We used a machine-learned model to estimate what the named method would give for every value below; these are not calculations or measurements. Some random noise has been added.

The table lists the ML-r²SCAN+rVV10 separation energy per unit area (after relaxation, impurity kept on the side that minimizes the energy) for Mo(110) deposited over a sheet density of 4.6e14 C atoms per cm² on Ti-ended tetragonal perovskite-type PbTiO3(100) (remark: this method failed a lab check: a work of adhesion's change between two substrates) as 1.32 J m⁻².
We consider Ni(111) on rutile-type RuO2(110) with 11.5 H atoms per square nanometre trapped beneath the film (remark: this method has passed no lab check, and failed one on pairs that react), for which the ML-r²SCAN+rVV10 relaxed interfacial work of separation is 1.3 J m⁻².
For TiN(001) deposited over N at 7.2 atoms per nm² on Ta-ended 211 MAX-type Ta2AlC(0001) (remark: this method has passed no lab check, and failed one on pairs that react), the ML-r²SCAN+rVV10 relaxed separation work is 1.66 J m⁻².
ML-r²SCAN+rVV10 | Pb(111) in contact with B-ended aluminium diboride-type ZrB2(0001) across an interface containing S at 0.86 monolayer coverage (remark: this method has passed no lab check, and failed one on pairs that react) | relaxed film-substrate work of separation | 1.2 J m⁻²
In ML-r²SCAN+rVV10, the impurity-modified work of separation associated with the TiN(001)/FeB-type TiSi(210) stack with S at 1/3 monolayer coverage between the layers (remark: this method has passed no lab check, and failed one on pairs that react) is 1.2 J m⁻².
With exchange and correlation described by ML-r²SCAN+rVV10, the relaxed film-substrate work of separation for the TiAl(101)-on-anti-CdI2-type Ta2C(01-12) interface carrying 8.8 F atoms per square nanometre (remark: this method has passed no lab check, and failed one on pairs that react) is 1.5 J m⁻².
System: Cu(111) on HfO2(-111) (baddeleyite type) with F at 0.62 monolayer coverage where the two meet (remark: not checked against measurements); functional: ML-r2SCAN meta-GGA; relaxed work of adhesion: 1.0 J m⁻².
For reference, the ML-r²SCAN+rVV10 relaxed interfacial work of separation for Cr(110) bonded to TaN(001) (rock salt type) with a sheet density of 8.7e14 F atoms per cm² in between (remark: this method has passed no lab check, and failed one on pairs that react) is about 1.08 J m⁻².
When the Pb(001)-on-TiO2-ended cubic perovskite-type SrTiO3(001) interface carrying 8.2e14 Zr atoms per square centimetre (remark: this method failed a lab check: a work of adhesion's change between two substrates) is treated with ML-r²SCAN+rVV10, the work of adhesion (energy per area to part the interface into relaxed surfaces, leaving the impurity where the energy is lower) is 2.5 J m⁻².
The ML-r²SCAN+rVV10 number for the work of separation after relaxation of Zn(0001)/Al2O3(0001) (corundum type) with Al at an areal density of 2.6 nm^-2 between film and substrate (remark: this method failed a lab check: a work of adhesion's change between two substrates) is about 1.7 J m⁻².
This section concerns the Ni(001)/rutile-type RuO2(100) boundary decorated with a sheet density of 5.4e14 B atoms per cm² (remark: this method has passed no lab check, and failed one on pairs that react), whose separation energy per unit area (after relaxation, impurity kept on the side that minimizes the energy) in ML-r²SCAN+rVV10 is 2.8 J m⁻².
Applied to Cu(001)/VSi-ended A15-type V3Si(001) with 0.92 ML of Al between film and substrate (remark: not checked against measurements), ML-r2SCAN meta-GGA gives the relaxed film-substrate work of separation as about 2.8 J m⁻².
In the ML-r²SCAN+rVV10 description of the Cr(110)/rock salt-type TaC(110) boundary decorated with 0.14 ML of Cl (remark: this method has passed no lab check, and failed one on pairs that react), the relaxed film-substrate work of separation is 2.9 J m⁻².
